Surrogate-model predictions

ML-HSE06 run on α-Al2O3, 1NN complex of the Sc_Al substitutional defect with the Ti-on-Al substitution finished: binding energy (positive if they attract) (Sc_Al(0) + Ti_Al(0) → Sc_Al–Ti_Al(0)) = 0.13 eV
ML-estimated HSE06 run on 3C-SiC, Ru_Si substitutional defect directly beside substitutional Se on the Si site finished: energy released by the reaction Ru_Si(0) + Se_Si(+1) → Ru_Si–Se_Si(+1) = 0.39 eV
ML-HSE06 run on In0.5Ga0.5As, with In and Ga in alternate (001) planes (the real alloy is mostly random), Ag on In's site next to Na on In's site finished: binding energy with the Fermi level at the conduction band's bottom = -0.61 eV
ML-predicted HSE06 run on monoclinic HfO2 (P21/c), Cu_i-Ni_i pair finished: binding energy (Fermi level at the conduction band's bottom) = 0.42 eV
surrogate HSE06 run on wurtzite AlN (P63mc), nearest-neighbor pair of the N vacancy and C at an Al site finished: binding energy of the complex formed via C_Al(-2) + v_N(-1) → C_Al–v_N(-3) = 3.37 eV
ML-predicted HSE06 run on quartz-type GeO2, Ti_Ge-W_Ge complex finished: binding energy in the neutral charge state = 0.21 eV
ML-estimated HSE06 run on diamond-cubic Ge (Fd-3m), Sb_Ge substitutional defect in the first coordination shell of substitutional Be on the Ge site finished: binding energy (positive if they attract) (between neutral defects) = 1.51 eV
ML-predicted HSE06 run on β-Ga2O3, nearest-neighbour pair of Sc substituting for Ga and the Ta_Ga substitutional defect finished: fixed-charge binding energy (q = +2) = 0.12 eV
ML-predicted HSE06 run on wurtzite GaN, Mg occupying one Ga site in the first coordination shell of the Ni_i defect finished: pair binding energy for a Fermi level at the valence band's top = 1.36 eV
ML-HSE06 run on α-quartz SiO2, single P atom replacing Si and a single Cr interstitial side by side finished: binding energy (attraction positive) for P_Si(+1) + Cr_i(0) → P_Si–Cr_i(+1) = 0.82 eV
surrogate HSE06 run on Hf0.5Zr0.5O2 in hafnia's polar orthorhombic form, with Hf and Zr in alternate (001) planes, extra, interstitial hydrogen atom beside beryllium at a zirconium site finished: fixed-charge binding energy (q = +2) = 0.77 eV